| crystal | space group | system | method | remark | result |
|---|---|---|---|---|---|
| AuV2O6 | Ibam | - | ML-r²SCAN | - | direction-averaged phonon thermal conductivity of the isotopically pure crystal at 300 K from the Boltzmann transport equation with r2SCAN 3.00 W m⁻¹ K⁻¹ |
| a-Hf0.7Ti0.3O2 in contact with Si | - | - | ML-r²SCAN with hybrid band edges | a learned potential made the glass; this method failed a lab check | conduction-edge offset (Hf0.7Ti0.3O2 relative to Si) 0.80 eV |
| Ba0.5Pb0.5HfO3/PbSnO3 heterojunction grown on Sr0.5Pb0.5SnO3(001) | - | - | an ML model of a dielectric-dependent hybrid + spin-orbit coupling | this method failed a lab check | barrier height for holes going from Ba0.5Pb0.5HfO3 to PbSnO3 -0.01 eV |
| barium sulphide | Pnma, no. 62 | potassium atom occupying a barium lattice site | ML-HSE06 | further charges may be stable | (0/-) CTL above the VBM 0.29 eV |
| LiBaAgAs2 | I-4m2, no. 119 | - | ML-r²SCAN | - | plasma frequency ω_p 1.84 eV |
| orthorhombic SrBi2Ta2O9(100)/Nd2GeI2(0001) [R-3m] heterostructure | - | - | ML-r²SCAN+rVV10 with HSE06 band edges | 4f levels left out | barrier height for holes going from SrBi2Ta2O9 to Nd2GeI2 -3.03 eV |
| V5GaAl2 | I4/mmm | - | ML-r²SCAN | - | ΔE_f -0.26 eV per atom |
| Ca3AlSi3 | Imm2 | neutral Si vacancy, Si-rich | ML-r²SCAN | - | E_f 1.39 eV |
| a-In0.09As0.04S0.87 | - | - | ML-r²SCAN+rVV10 | a learned potential made the glass | material density 2.57 g cm⁻³ |
| Ag2Au7Ge2 | R-3, no. 148 | - | ML-r²SCAN | - | shear modulus 18.1 GPa |
| MgS | Fm-3m | Tb on Mg's site | an ML model of the study of a defect (r²SCAN, against HSE06's band edges, with one trapped carrier's self-interaction removed) | further charges may be stable | E_f(defect) at E_F = (E_V + E_C)/2 for the most favorable chemical potentials -0.53 eV |
| barium pyrovanadate (012) surface | Pnma, no. 62 | - | ML-r²SCAN+rVV10 | - | γ_surf 0.67 J m-2 |
| a-Si0.67Ba0.23Sc0.1O1.72 | - | - | ML-r²SCAN+rVV10 | a learned potential made the glass | material density 3.33 g cm⁻³ |
| Ba6Sb2NSe (10-1) surface | P21/c, no. 14 | - | an ML model of the study of adsorption in HSE06+D4 (starting from r²SCAN's structures) | - | adsorption energy of carbon from HSE06 with the D4 dispersion correction 3.21 eV |
| a-Ti2Sc2O7 in contact with GaN | - | - | ML-r²SCAN with hybrid band edges | a learned potential made the glass; this method failed a lab check | conduction-edge offset (Ti2Sc2O7 relative to GaN) 1.00 eV |
| film of CoIn on a-Al2O3 | - | - | ML-r²SCAN | a learned potential made the glass; this method failed a lab check | EWF 4.07 eV |